Estimates from a network trained on simulations for possibly hypothetical materials

orthorhombic C1 Mo2 N1 Sc2 V2 (Cmmm), (0 1 0) facet; ML-BEEF-vdW, on RPBE's structures; ΔE_ads of H* (DFT, BEEF-vdW): -0.73 eV
orthorhombic Ni2 O4 Ti1 (Pnma); ML-r2SCAN+U; compression modulus: 156 GPa
amorphous Si0.83Y0.17O0.998N0.612; ML-r2SCAN (remark: a learned potential made the glass); formation energy: -2.27 eV atom⁻¹
monoclinic Au8 K4 Mn1 (C2/m), (1 0 0) facet; ML-r2SCAN; work function Φ: 2.78 eV
RbLa2CuSe3S (Cmcm); ML-r2SCAN+rVV10; enthalpy of formation: -1.86 eV atom⁻¹
amorphous Sb19Si8Te54Se19; ML-r2SCAN+D3 (remark: a learned potential made the glass); formation energy: -0.05 eV atom⁻¹
orthorhombic Ba2 Cu4 Pr3 Pt1 Sr1 (Pmm2); ML-r2SCAN+rVV10; elastic shear modulus: 12.2 GPa
BiGaO3–K0.5Ag0.5Ta0.25Nb0.75O3 heterointerface, pseudomorphic on NdScO3(001); an ML model of a dielectric-dependent hybrid+SOC (remark: this method failed a lab check); valence band offset (first layer relative to the second layer): 0.46 eV
monoclinic C6H12N2O5 (C2/c); ML-r2SCAN+rVV10; m_e*: 7.1 m₀
amorphous Si0.65P0.28Ca0.07O0.376N1.129; ML-r2SCAN+rVV10 (remark: a learned potential made the glass); formation energy: -1.40 eV atom⁻¹
amorphous Al0.44Y0.39Si0.17O0.929N0.437; ML-r2SCAN+rVV10 (remark: a learned potential made the glass); density: 3.99 g/cc
monoclinic Sb1 Se5 W3 (Pm); ML-r2SCAN+rVV10; enthalpy of formation: -0.38 eV atom⁻¹
rhombohedral B8 Ba4 O24 Si1 Ti3 (R-3c); ML-r2SCAN+rVV10; enthalpy of formation: -3.06 eV atom⁻¹
orthorhombic Co2 Ho2 Sn1 (Immm), (0 0 1) facet; ML-PBEsol; work function Φ: 2.40 eV
cubic Nb1 Ru1 Sb1 (F-43m), C at the Sb position; ML-r2SCAN with HSE06 band edges (remark: further charges may be stable); acceptor level (0/−1) above E_v: 0.42 eV
Cu3Au(111) coating on GeO2(100) (rutile structure); ML-r2SCAN+rVV10 (remark: this method failed a lab check); W_sep: 0.64 J/m²
monoclinic As1 Ca2 K1 S4 Sc2 (C2/m); ML-r2SCAN; enthalpy of formation: -2.06 eV atom⁻¹
TiIrS (I4cm); ML-r2SCAN (remark: without LO-TO splitting); maximum zone-center phonon frequency (no LO-TO splitting): 361 cm^-1
orthorhombic Co4 Ge1 O18 Ti5 (Pna2_1); ML-HSEsol (remark: without LO-TO splitting); maximum zone-center phonon frequency (no LO-TO splitting): 855 cm^-1
tetragonal Pd1 Rh1 Sn4 (P4/mmm); ML-r2SCAN; elastic shear modulus: 30.4 GPa
rhombohedral Cs4 I5 In1 (R-3m); ML-r2SCAN+rVV10 (remark: without LO-TO splitting); maximum zone-center phonon frequency (no LO-TO splitting): 115 cm^-1
Ta2C(0001)/Ar(111) Schottky contact; ML-r2SCAN+rVV10 with HSE06 band edges (remark: this method failed a lab check); electron Schottky barrier: 4.28 eV
rhombohedral O8 Sr3 Ta2 (R-3m); ML-r2SCAN; ε_∞ (r2SCAN): 3.33
1L WS2 on a Tl(0001) electrode; ML-r2SCAN+rVV10; work of separation without relaxation: 0.44 J/m²
Ta(110) on YAlO3(001) (orthorhombic perovskite structure); ML-r2SCAN+rVV10 (remark: this method failed a lab check); W_sep: 2.19 J/m²
orthorhombic Au1 Ir5 (Cmmm), (0 0 1) facet; ML-r2SCAN; surface energy σ: 1.64 J/m²
tetragonal Pb1 Se4 Zn2 (I422), (3 3 2) facet; ML-r2SCAN+rVV10; surface energy σ: 0.41 J/m²
cubic Ag1 Cs2 F6 Sc1 (Fm-3m); ML-r2SCAN+rVV10; m_e*: 0.59 m₀
amorphous P12Ta14Te74; ML-r2SCAN+rVV10 (remark: a learned potential made the glass); density: 5.90 g/cc
NaTa3O8 (P21/m); ML-r2SCAN; enthalpy of formation: -3.00 eV atom⁻¹
β-Al1.25In0.5Ga0.25O3–β-Ga2O3 heterointerface, pseudomorphic on β-Al0.25Ga1.75O3(−201); an ML model of a dielectric-dependent hybrid+SOC (remark: this method failed a lab check); valence band offset (first layer relative to the second layer): 0.12 eV
AgCl(100)/tetragonal BaTiO3(100) junction; ML-r2SCAN+rVV10 (remark: this method failed a lab check); W_sep: 1.10 J/m²